Values estimated by a neural network for real and hypothetical materials:

With ML-r²SCAN, we obtain for TiV/Al2O3, with 4.5 interfacial O atoms per nm² (remark: a learned potential made the glass) an unrelaxed Wad of 2.73 J/m2.